| crystal | method | remark | result |
|---|---|---|---|
| 41.8Al2O3–42.6MgO–15.6SiO2 glass (mol%) | ML-r²SCAN | a learned potential made the glass | estimated gap with tail states 3.94 eV |
| Te25Sb17Se58 glass | ML-HSE | a learned potential made the glass | estimated gap without tail states 1.42 eV |
| Ga28Ge22S50 glass | ML-r2SCAN+D3 | a learned potential made the glass | estimated gap without tail states 1.90 eV |
| amorphous Si45Y33Sc22 oxide | ML-r²SCAN | a learned potential made the glass | estimated gap with tail states 4.51 eV |
| Sr0.52Si0.4Ta0.08O1.087N0.289 glass | ML-r²SCAN | a learned potential made the glass | estimated gap with tail states 3.16 eV |
| amorphous S39Se61 | ML-r2SCAN+D3 | a learned potential made the glass | estimated gap without tail states 1.92 eV |
| amorphous Si66Sr23Al11 oxide | ML-HSE | a learned potential made the glass | estimated gap with tail states 5.48 eV |
| 86Ga2O3–14La2O3 glass (mol%) | ML-r²SCAN | a learned potential made the glass | estimated gap with tail states 3.36 eV |
| amorphous Si63Mg30Ti7 oxide | ML-r²SCAN | a learned potential made the glass | estimated gap with tail states 3.24 eV |
| Si0.76Al0.18Sc0.06O1.144N0.49 glass | ML-HSE | a learned potential made the glass | estimated gap with tail states 4.40 eV |
| 76.5SiO2–18.5La2O3–4.9Al2O3 glass (mol%) | ML-r²SCAN | a learned potential made the glass | estimated gap with tail states 4.52 eV |
| 50.4Al2O3–37.4SiO2–12.2Y2O3 glass (mol%) | ML-HSE | a learned potential made the glass | estimated gap with tail states 5.49 eV |
| Si34As28Se27Te11 glass | ML-r2SCAN+D3 | a learned potential made the glass | estimated gap without tail states 1.65 eV |
| amorphous Se37Ta31Al24Ti8 oxide | ML-HSE | a learned potential made the glass | estimated gap with tail states 4.36 eV |
| Ge24As11S65 glass | ML-HSE | a learned potential made the glass | estimated gap without tail states 3.03 eV |
| 30.8Ga2O3–23.1La2O3–17.1Sc2O3–29.1MgO glass (mol%) | ML-HSE | a learned potential made the glass | estimated gap with tail states 4.77 eV |